All values below are estimates from a machine-learned model of what the named method would give, not calculations or measurements. Some random noise has been added.

Property: interfacial work of separation; system: rutile-type IrO2(100) coated with Al3Sc(111), with H at a dose of 1.1e15 cm^-2 at the boundary (remark: not checked against measurements); ML-estimated r2SCAN value: about 4.0 J/m².
This section concerns interstitial Pt where Ru2Si meets Ge(110) (remark: an idealized interface), whose interface segregation energy (referenced to the dopant inside the semiconductor, negative if the best interface site attracts it) in ML-estimated r2SCAN is -2.26 eV.
For reference, the ML-estimated HSE06 neutral-pair binding energy (positive when the pair is more stable than its separate neutral parts) for the 1NN complex of an empty O lattice site with one Pd atom in an interstitial position in MgO is 6.5 eV.
With the ML-estimated HSE06 functional, the pair binding energy (neutral charge states, negative if unbound) for an adsorbed Ta atom adjacent to substitutional Si on the S site in monolayer MoS2 works out to about 1.1 eV.
In the case of a defect pair in Ge with Ti at an interstitial site next to W substituting for Ge (remark: all defects neutral), the defect-pair binding energy from ML-estimated HSE06 is 2.44 eV.
What does ML-estimated r2SCAN give for the segregation energy per atom (most stable interface position minus a position inside the semiconductor) of vanadium at an interstitial site at the interface that Si(001) forms with Y (remark: an idealized interface)? -1.8 eV.
Turning to a substitutional Re atom as a nearest neighbour of an interstitial Ti atom in Si (remark: all defects neutral), the ML-estimated HSE06 pair binding energy amounts to 2.3 eV.
ML-estimated r2SCAN | the Li_i defect at the plane of contact between Mg and Si(111) (remark: an idealized interface) | segregation energy (minimum dopant energy over interface sites minus its energy within the semiconductor) | 0.1 eV
If you need the defect-defect binding energy for the Au interstitial and Pt on the Ge sublattice side by side in Ge (Fd-3m) (remark: all defects neutral), ML-estimated HSE06 gives 1.11 eV.
This section concerns the defect in Ge (Fd-3m) made by adding a single Zn interstitial to a monovacancy with one Sn substituted in its first shell, whose interstitial trapping energy (energy before capture minus energy after, neutral charge states throughout) in ML-estimated HSE06 is 3.73 eV.
The ML-estimated r2SCAN prediction for the impurity-modified work of separation of Al(111) on MgF2(110) (rutile structure) with 11.4 atoms of N per square nanometre trapped beneath the film (remark: not checked against measurements) is about 0.99 J/m2.
The neutral complex binding energy obtained with ML-estimated HSE06 for the 1NN complex of an adsorbed H atom with an added Cu atom on top of the layer in monolayer WSe2 is 1.4 eV.
What does ML-estimated HSE06 give for the pair binding energy of substitutional Ni on the Si site immediately neighbouring an extra W atom between lattice sites in SiGe (F-43m) (remark: all defects neutral)? 2.22 eV.
For the neutral-pair binding energy for the nearest-neighbour pair of Sn at a site normally held by Al and a single C atom replacing O in θ-Al2O3, the ML-estimated HSE06 value is 3.59 eV.
